Machine-learning estimates for materials that may not exist

When Ca₂Ni₃AuGe₄ [P4̄m2, #115] is calculated with ML-r²SCAN, the transverse sound speed is 2.37 km/s.

When a Ga₀.₈₁₂₅In₀.₁₈₇₅Sb/In₀.₈₁₂₅Al₀.₁₈₇₅As₀.₁₂₅P₀.₈₇₅ heterostructure, strained to GaAs₀.₅Sb₀.₅ (001) is calculated with ML-HSE06+SOC, the estimated first layer's gap is 0.461 eV.

We ran ML-r²SCAN on Al₂Cu₂Ni₃Ir₄ [P4mm, #99] and found that its volume is 12.5 Å³/atom.

We ran ML-r²SCAN on NaBeVO4 [Pnma] and found that its zero point energy is 82 meV/atom.

We ran ML-r²SCAN on LaPdPb [P6̄2m, #189] and found that its elastic constant (C33) is 116 GPa.

We ran ML-r²SCAN on Ti₂MoMg [P4/mmm, #123] and found that its states at Fermi level with spin-orbit coupling is 0.87 per eV per atom.

We ran ML-r²SCAN on BaLaGe₂ [Pmmn, #59] and found that its states at Fermi level with spin-orbit coupling is 0.459 per eV per atom.

We ran ML-r²SCAN+rVV10 on ZrSnTe₄ [I4/m, #87] and found that its formation energy with spin-orbit coupling is -0.56 eV/atom.

We ran ML-r²SCAN on Mg5As4P4 [C2/m] and found that its highest phonon frequency is 458 cm-1.

When Sr₂Cu₃O₄ [Ibam, #72] is calculated with ML-r²SCAN, the interband ε2 (5 eV) is 2.82.

We ran ML-r²SCAN+rVV10 on Zr₂Tl₁₂In₃Te₂₃ [Pmmm, #47] and found that its lowest plasma frequency is 0.69 eV.

When Mg₂Ru₃O₈ [C2/m, #12] (300 K) is calculated with ML-r²SCAN, the lattice thermal conductivity (c) is 16.9 W/(m K).

We ran ML-r²SCAN on scandium monoarsenide [Fm3̄m, #225] and found that its vibrational free energy (100 K) is 31.8 meV/atom.

When BeZn₃Cd₄S₈ [P1̄, #2] is calculated with ML-r²SCAN and r²SCAN+rVV10, the highest polar longitudinal frequency is 516 cm-1.

We ran ML-r²SCAN+rVV10 on Mg₅Zn₂Cd₃S₁₀ [P4̄m2, #115] and found that its estimated least direct gap slope with log volume is -3.43 eV.

When ZrZn₂Si [Cmcm, #63] is calculated with ML-r²SCAN, the least unscreened plasma energy over polarisations is 3.16 eV.